ML estimates for materials that may not exist (not simulated directly).

[ML-r2SCAN] Ba₅Co₅O₁₃Cl [C2/m, no. 12]: density = 5.59 g/cm³
[ML-r2SCAN] LuIr4B4 [P2/c]: bulk over shear modulus = 3.24
[ML-r2SCAN] Y₄PtPGa₂ [P2/m, no. 10]: mean sound speed = 2.72 km/s
[ML-HSE06] Na8LiAgF10 [C2]: estimated least direct gap with spin-orbit coupling = 4.88 eV